Surrogate-model predictions

* zinc-blende ZnTe, La at a site normally held by Zn with the Ni_i defect as its nearest neighbour: ML-predicted HSE06 pair binding energy at total charge +2 -0.21 eV
* 2H-WSe2, nearest-neighbor pair of P in place of one Se atom and As substituting for Se: estimated HSE06 binding energy of the -2 complex -0.27 eV
* MgO [Fm-3m], B(i) carrying total charge +1, rock-salt: estimated r2SCAN diffusion barrier 2.08 eV
* bcc Nb, Re_Nb with a neighbouring V_Nb: ML-predicted r2SCAN kinetic barrier to long-range diffusion 1.66 eV
* C [Fd-3m], first-neighbour pair formed by the Co interstitial and one Mg atom in place of a host C atom: ML-predicted HSE06 binding energy (attraction positive) for Mg_C(-2) + Co_i(+1) → Mg_C–Co_i(-1) 3.72 eV
* α-quartz SiO2 [P3221], Ge on Si's site next to interstitial Li: estimated HSE06 (remark: shallow levels aren't counted) charge transition level (+1/-1) below the conduction band minimum 2.33 eV
* cubic GaAs, Lu on Ga's site next to P on Ga's site: ML-HSE06 reaction energy gain for Lu_Ga(0) + P_Ga(0) → Lu_Ga–P_Ga(0) 0.32 eV
* SiC [P63mc], S_C with a neighbouring V_C [+2], 4H: ML-r2SCAN migration barrier 4.83 eV
* orthorhombic hafnium oxide [Pca2$_1$, no. 29], defect pair of an interstitial vanadium atom and a W atom occupying a Hf lattice site: ML-HSE06 binding energy E$_b$ (neutral defects, positive if bound) 0.85 eV
* zinc-blende GaP, complex of La on the Ga site and a missing P atom: ML-predicted HSE06 (remark: shallow levels aren't counted) transition level below conduction band (-1/-2) 0.23 eV
* Al2O3 [R-3c], Ni(Al) diffusing via V(Al), q = -3, corundum: estimated r2SCAN kinetic barrier to long-range diffusion 2.33 eV
* rock-salt TiN, Ti-site S with an adjacent Ti vacancy: ML-predicted r2SCAN long-range migration barrier 3.68 eV
* alpha-SnO [P4/nmm], nearest-neighbor pair of a sodium interstitial and zinc on the tin site: ML-HSE06 binding energy (Fermi level at the valence band's top) 0.23 eV
* bixbyite Y2O3, complex of a Nb atom occupying an Y site and S on the O site: ML-predicted HSE06 binding energy (positive if they attract) (Nb_Y(+2) + S_O(0) → Nb_Y–S_O(+2)) 0.6 eV
* zircon-type HfSiO4, arsenic at an oxygen site paired with a carbon interstitial: estimated HSE06 (remark: shallow levels aren't counted) transition level above valence band (+5/+4) 0.9 eV
* fluorite CaF2, nearest-neighbour pair of Ni at an interstitial site and the Cl_F substitutional defect: ML-HSE06 binding energy (positive if they attract) (Cl_F(0) + Ni_i(+1) → Cl_F–Ni_i(+1)) 0.49 eV
* GaSb [F-43m], migration of interstitial hafnium, zinc-blende, charge +2: ML-r2SCAN activation energy for migration 1.49 eV
* monoclinic ZrO2 [P21/c], Ta substituting for Zr next to substitutional Mo on the Zr site: ML-estimated HSE06 E_B (neutral) 0.34 eV
* β-Ga2O3, single W atom replacing Ga directly beside substitutional Al on the Ga site: estimated HSE06 (remark: shallow levels aren't counted) ε(+3/+2) referenced to the valence band edge 1.79 eV
* h-BN [P63/mmc], Li on the B site next to Mg at a B site: ML-predicted HSE06 (remark: shallow levels aren't counted) thermodynamic charge transition level (+1/0) from the valence band 1.32 eV
* C-type Sc2O3, P_O-S_O pair: surrogate HSE06 (remark: shallow levels aren't counted) ε(+7/+5) above the valence band maximum 1.15 eV
* InGaZnO4 [P2/m], H_i interstitial beside substitutional Ga on the Zn sublattice, an ordered alloy: estimated HSE06 fixed-charge binding energy for Ga_Zn(+1) + H_i(+1) → Ga_Zn–H_i(+2) -0.49 eV
* In0.5Ga0.5As, with In and Ga in alternate (001) planes (the real alloy is mostly random), N_As-O_As pair: ML-HSE06 equilibrium binding energy at the conduction band's bottom 0.13 eV
* SrTiO3 [I4/mcm], migration of interstitial Ge, tetragonal, charge +2: estimated r2SCAN long-range migration barrier 0.98 eV
* HfZrO4 [Pc], P occupying one O site immediately neighbouring one Sc atom in place of a host Zr atom, an ordered alloy: surrogate HSE06 binding energy (positive if they attract) (between neutral defects) 2.55 eV
* Si, C_Si–V_Si complex [0], diamond-cubic: ML-r2SCAN hopping barrier for long-range diffusion 2.68 eV
* germanium, Cr in interstitial configuration in charge state 0: ML-estimated r2SCAN migration barrier 0.59 eV
* fluorite CeO2, Ti substituting for Ce paired with Mo on the Ce sublattice at nearest-neighbour distance: ML-estimated HSE06 (remark: shallow levels aren't counted) +4/+3 charge-state transition energy above the VBM 0.46 eV
* ZnSe [F-43m], interstitial Ta [+2], zinc-blende: estimated r2SCAN rate-limiting migration barrier 1.25 eV
* wurtzite GaN [P63mc], F_i defect in the first coordination shell of interstitial Li: ML-estimated HSE06 binding energy for F_i(-1) + Li_i(+1) → F_i–Li_i(0) 0.91 eV
* cubic InP [F-43m], Ba occupying one In site next to substitutional Y on the In site: ML-HSE06 (remark: shallow levels aren't counted) transition level below conduction band (+1/0) 1.13 eV
* BeO, As on interstitial sites [+1], wurtzite: ML-predicted HSE06 hopping barrier for long-range diffusion 1.37 eV